Surrogate-model predictions

When the cubic CoSi2(111)/face-centered cubic Rh(111) interface is calculated with estimated r2SCAN+rVV10, the ideal work of separation (W_sep) is 4.5 J m⁻².
We ran estimated r2SCAN+rVV10 on Ir(001) on a fluorite-structured CaF2(110) substrate (remark: this method failed a lab check: a work of adhesion's change between two substrates) and found that its separation work is 0.6 J m⁻².
We ran estimated r2SCAN+rVV10 on the rhombohedral YOF(0001)/wurtz-stannite Cu2MgSiSe4(010) interface and found that its ideal work of separation (W_sep) is 0.4 J m⁻².
We ran estimated r2SCAN+rVV10 on the hexagonal FeSn(0001)/orthorhombic Ag2O3(010) interface (remark: this method failed a lab check: work of separation) and found that its ideal work of separation (W_sep) is 6.5 J m⁻².
We ran estimated r2SCAN+rVV10 on Im-3m W(100) on Fm-3m BaO(100) (remark: this method failed a lab check: work of separation) and found that its ideal work of separation (W_sep) is 1.5 J m⁻².
When I4/mcm CsN3(100) on Fm-3m CaSe(100) is calculated with estimated r2SCAN+rVV10, the ideal work of separation (W_sep) is 0.5 J m⁻².
We ran estimated r2SCAN+rVV10 on I4/mcm Ta2Ni(110) on P42/mnm IrO2(100) and found that its ideal work of separation (W_sep) is 5.6 J m⁻².
We ran estimated r2SCAN+rVV10 on the hexagonal InN(0001)A/trigonal MgI2(0001) interface and found that its ideal work of separation (W_sep) is 0.3 J m⁻².
We ran estimated r2SCAN+rVV10 on Cu(111) on a calcite-structured MgCO3(10−14) substrate (remark: this method failed a lab check: a work of adhesion's change between two substrates) and found that its separation work is 0.5 J m⁻².
When the hexagonal Zr5Al3C(10-10)/body-centered cubic Na(100) interface is calculated with estimated r2SCAN+rVV10, the ideal work of separation (W_sep) is 1.2 J m⁻².
We ran estimated r2SCAN+rVV10 on the orthorhombic Ag3Sn(001)/hexagonal Sm(0001) interface and found that its ideal work of separation (W_sep) is 2.4 J m⁻².
When Pm-3m NdZn(110) on I-42m NiSi3P4(102) is calculated with estimated r2SCAN+rVV10 (remark: this method failed a lab check: work of separation), the ideal work of separation (W_sep) is 2.1 J m⁻².
When the cubic Laves phase MgCu2(111)/hexagonal Na3P(10-10) interface is calculated with estimated r2SCAN+rVV10 (remark: this method failed a lab check: work of separation), the ideal work of separation (W_sep) is 1.4 J m⁻².
When the cubic Laves phase YRh2(100)/tetragonal Sr4P2O(001) interface is calculated with estimated r2SCAN+rVV10 (remark: this method failed a lab check: work of separation), the ideal work of separation (W_sep) is 1.8 J m⁻².
We ran estimated r2SCAN+rVV10 on the tetragonal CuAl2(101)/orthorhombic Ca2Si(100) interface (remark: this method failed a lab check: work of separation) and found that its ideal work of separation (W_sep) is 1.3 J m⁻².
We ran estimated r2SCAN+rVV10 on the monoclinic MoO2(010)/tetragonal TiH2(101) interface and found that its ideal work of separation (W_sep) is 2.7 J m⁻².
When the body-centered cubic Na(100)/tetragonal MgSiAs2(110) interface is calculated with estimated r2SCAN+rVV10 (remark: this method failed a lab check: work of separation), the ideal work of separation (W_sep) is 1 J m⁻².
We ran estimated r2SCAN+rVV10 on the tetragonal NbP(001)/TiAl3-type NbGa3(112) interface and found that its ideal work of separation (W_sep) is 4.1 J m⁻².
We ran estimated r2SCAN+rVV10 on In(101) on MgAl2O4(001) (spinel structure) (remark: this method failed a lab check: a work of adhesion's change between two substrates) and found that its separation work is 0.4 J m⁻².
When the tetragonal Ca4Sb2O(001)/cubic PbSe(110) interface is calculated with estimated r2SCAN+rVV10, the ideal work of separation (W_sep) is 0.6 J m⁻².
When the A15 Nb3Te(100)/cubic InP(100) interface is calculated with estimated r2SCAN+rVV10 (remark: this method failed a lab check: work of separation), the ideal work of separation (W_sep) is 3 J m⁻².
When the orthorhombic perovskite BaTiO3(100)/orthorhombic Sr2Nb2O7(010) interface is calculated with estimated r2SCAN+rVV10, the ideal work of separation (W_sep) is 1.2 J m⁻².
When the oP10-CrB4(101)/cubic ZrC(100) interface is calculated with estimated r2SCAN+rVV10, the ideal work of separation (W_sep) is 3.2 J m⁻².
We ran estimated r2SCAN+rVV10 on the monoclinic Ni3Sn4(001)/C49 ZrSi2(021) interface and found that its ideal work of separation (W_sep) is 2 J m⁻².
We ran estimated r2SCAN+rVV10 on the L12 PaIr3(100)/orthorhombic SrHfO3(101) interface (remark: this method failed a lab check: work of separation) and found that its ideal work of separation (W_sep) is 2.8 J m⁻².
We ran estimated r2SCAN+rVV10 on the cubic SrPd2(100)/cubic KMgF3(110) interface (remark: this method failed a lab check: work of separation) and found that its ideal work of separation (W_sep) is 0.7 J m⁻².
We ran estimated r2SCAN+rVV10 on the B2 ThTe(110)/trigonal SrMg2As2(0001) interface (remark: this method failed a lab check: work of separation) and found that its ideal work of separation (W_sep) is 1.1 J m⁻².
When the α-V3S(110)/cubic MnO(100) interface is calculated with estimated r2SCAN+rVV10 (remark: this method failed a lab check: work of separation), the ideal work of separation (W_sep) is 2.2 J m⁻².
When the trigonal La2O3(0001)/orthorhombic InI(010) interface is calculated with estimated r2SCAN+rVV10, the ideal work of separation (W_sep) is 0.4 J m⁻².
When the hexagonal WN(10-10)/hexagonal YCu5(0001) interface is calculated with estimated r2SCAN+rVV10, the ideal work of separation (W_sep) is 2.9 J m⁻².
We ran estimated r2SCAN+rVV10 on K(110) on a Ta-terminated TaN(0001) (ε-TaN type) substrate (remark: this method has passed no lab check, and failed one on pairs that react) and found that its separation work is 1.7 J m⁻².
We ran estimated r2SCAN+rVV10 on the MgCu2-type HfMo2(110)/cubic CeO2(110) interface (remark: this method failed a lab check: work of separation) and found that its ideal work of separation (W_sep) is 3.5 J m⁻².